* amorphous As53Sb19Se28: ML-r2SCAN+rVV10 (remark: a learned potential made the glass) dens. 5.0 g/cc